Calculated results with some random noise added

Within approximate r2SCAN meta-GGA, Co_i diffusion in ordered zinc-blende Si0.5Ge0.5 [F-43m] (1+ charge state, unpaired electrons: 2) is found to have a barrier to long-range migration in three dimensions of 0.16 eV. A nitrogen self-interstitial complexed with a nitrogen self-interstitial in wurtzite GaN [P63mc] was studied in approximate HSE06 hybrid DFT, where its E_bind (positive means attraction) for N_i^{×} + N_i^{×} → (N_i-N_i)^{×} equals 1.6 eV. Within approximate HSE06 hybrid DFT, Ga on Si's site next to interstitial Na in diamond cubic Si [Fd-3m] is found to have an E_bind (positive means attraction) for EF = Ev + Eg/2 of 0.49 eV. Nitrogen at the oxygen position complexed with niobium at the hafnium position in m-HfO2 was studied in approximate HSE06 hybrid DFT, where its E_bind (positive means attraction) for N_O′ + Nb_Hf^{×} → (N_O-Nb_Hf)′ equals 0.01 eV. Within approximate HSE06 hybrid DFT, silicon at the aluminum position complexed with the oxygen vacancy in sapphire (Al2O3) (remark: Si_Al–v_O(-3) can rearrange into a lower defect; Si_Al–v_O can rearrange into a lower defect) is found to have a (2-/3-) CTL above the VBM of 7.25 eV. Within approximate HSE06 hybrid DFT, Si on Zr's site next to interstitial O in monoclinic ZrO2 [P21/c] (remark: the host may rearrange around Si_Zr–O_i(+2)) is found to have a (2+/+) CTL above the VBM of 1.14 eV. A carbon-on-silicon antisite defect complexed with a carbon-on-silicon antisite defect in beta-SiC was studied in approximate HSE06 hybrid DFT, where its E_bind (positive means attraction) for C_Si^{×} + C_Si^{×} + h⁺ → (C_Si-C_Si)^{•} equals 0.06 eV. Beryllium at the aluminum position complexed with the nitrogen vacancy in wurtzite AlN [P63mc] was studied in approximate HSE06 hybrid DFT, where its E_bind (positive means attraction) for Be_Al^{×} + V_N^{••} → (Be_Al-V_N)^{••} equals 2.46 eV. Within approximate HSE06 hybrid DFT, Ga on Hf's site next to Ti on Hf's site in HfZrO4 [Pc] (an ordered alloy) (remark: the host may rearrange around Ga_Hf–Ti_Hf(+1)) is found to have a (+/0) CTL above the VBM of 0.86 eV. Nitrogen at the oxygen position complexed with yttrium at the germanium position in alpha-quartz GeO2 was studied in approximate HSE06 hybrid DFT (remark: N_O–Y_Ge can rearrange into a lower defect; Y_Ge can rearrange into a lower defect), where its E_bind (positive means attraction) for N_O^{×} + Y_Ge′ → (N_O-Y_Ge)′ equals -0.68 eV. F_i diffusion in zircon-type HfSiO4 [I41/amd] (1+ charge state) was studied in approximate r2SCAN meta-GGA, where its migration energy barrier along the [1 0 0] direction equals 1.53 eV. Si on C's site next to a vacancy of C in C [Fd-3m] was studied in approximate HSE06 hybrid DFT, where its E_bind (positive means attraction) for n-type limit, EF = Ec equals 8.05 eV. Within approximate r2SCAN meta-GGA, diffusion of yttrium-site scandium via yttrium vacancies in bixbyite Y2O3 [Ia-3] (3- charge state) is found to have a barrier to long-range migration in three dimensions of 2.7 eV. Within approximate HSE06 hybrid DFT, Li on Ga's site next to N on O's site in β-Ga2O3 [C2/m] is found to have a (3+/2+) CTL above the VBM of 1.91 eV. Within approximate HSE06 hybrid DFT, S on O's site next to a vacancy of Zn in wurtzite ZnO [P63mc] (remark: S_O–v_Zn can rearrange into a lower defect) is found to have a (0/2-) CTL above the VBM of 1.89 eV. Ca_i diffusion in α-quartz SiO2 [P3221] (2+ charge state) was studied in approximate HSE06 hybrid DFT, where its migration energy barrier along the [0 0 1] direction equals 0.16 eV.